Estimated by a model fitted to DFT

Q: What does surrogate r²SCAN+rVV10 give for P21/m ZrTe3(10-1) on R-3m Th3N4(01-15) (remark: this method failed a lab check: work of separation)?
A: The work of separation is 1.19 J/m².

Q: What does surrogate r²SCAN+rVV10 give for La (111) deposited on LiF (001) (remark: this method failed a lab check: a work of adhesion's change between two substrates)?
A: The work of separation is 0.3 J/m².

Q: What does surrogate r²SCAN+rVV10 give for cubic TaN (100) on Cs2PtC2 (11-20) (remark: this method failed a lab check: work of separation)?
A: The work of separation is 1.06 J/m².

Task: estimate the surrogate r²SCAN+rVV10 result for Ce(001) on W-ended W2B(001) (CuAl2 structure) (remark: this method has passed no lab check, and failed one on pairs that react).
Answer: work of separation 3.93 J/m²

Q: What does surrogate r²SCAN+rVV10 give for NbB (001) on NiMnSb (100)?
A: The work of separation is 4.04 J/m².

Q: What does surrogate r²SCAN+rVV10 give for MgPd (100) on LaVO4 (010) (remark: this method failed a lab check: work of separation)?
A: The work of separation is 1.1 J/m².

Q: What does surrogate r²SCAN+rVV10 give for Ba (110) deposited on Pd2Si (10−11) (remark: this method has passed no lab check, and failed one on pairs that react)?
A: The work of separation is 2.24 J/m².

Q: What does surrogate r²SCAN+rVV10 give for Ca (111) on Sr2NI (0001) (remark: this method failed a lab check: work of separation)?
A: The work of separation is 0.51 J/m².

Q: What does surrogate r²SCAN+rVV10 give for YB4 (001) on ZnF2 (110) (remark: this method failed a lab check: work of separation)?
A: The work of separation is 2.41 J/m².

Task: estimate the surrogate r²SCAN+rVV10 result for P-6m2 WC(11-20) on C2/c Pd5B2(100).
Answer: work of separation 4.44 J/m²

Q: What does surrogate r²SCAN+rVV10 give for TaRu (101) on IrSi (101)?
A: The work of separation is 4.55 J/m².

Q: What does surrogate r²SCAN+rVV10 give for Fm-3m SrO(100) on R-3m CdCN2(11-20)?
A: The work of separation is 0.62 J/m².

Task: estimate the surrogate r²SCAN+rVV10 result for Fe3O4 (100) on LaCuOS (102) (remark: this method failed a lab check: work of separation).
Answer: work of separation 1.3 J/m²

Task: estimate the surrogate r²SCAN+rVV10 result for Mo (110) on BeF2 (10-11) (remark: this method failed a lab check: work of separation).
Answer: work of separation 0.8 J/m²

Task: estimate the surrogate r²SCAN+rVV10 result for ZrB2 (10-11) on LiPb (10-11).
Answer: work of separation 1.6 J/m²

Task: estimate the surrogate r²SCAN+rVV10 result for ZrPtGe (001) on TaGe2 (10-10).
Answer: work of separation 2.93 J/m²

Task: estimate the surrogate r²SCAN+rVV10 result for TiTe2 (0001) on ZnSiN2 (100) (remark: this method failed a lab check: work of separation).
Answer: work of separation 0.5 J/m²

Task: estimate the surrogate r²SCAN+rVV10 result for MoB (001) on BaO2 (110) (remark: this method failed a lab check: work of separation).
Answer: work of separation 0.88 J/m²

Task: estimate the surrogate r²SCAN+rVV10 result for AlAs (110) on Rb2SnCl6 (110).
Answer: work of separation 0.32 J/m²

Task: estimate the surrogate r²SCAN+rVV10 result for Nb5Ge3 (101) on Cs2PtC2 (10-10) (remark: this method failed a lab check: work of separation).
Answer: work of separation 0.88 J/m²

Task: estimate the surrogate r²SCAN+rVV10 result for Na (111) on TbMg (110).
Answer: work of separation 0.67 J/m²

Q: What does surrogate r²SCAN+rVV10 give for Cu (100) on Y2C3 (100)?
A: The work of separation is 2.08 J/m².

Task: estimate the surrogate r²SCAN+rVV10 result for NbSe2 (0001) on RbTmO2 (0001) (remark: this method failed a lab check: work of separation).
Answer: work of separation 0.51 J/m²

Task: estimate the surrogate r²SCAN+rVV10 result for Cmcm CaAg(010) on Fm-3m Na2Se(111) (remark: this method failed a lab check: work of separation).
Answer: work of separation 0.57 J/m²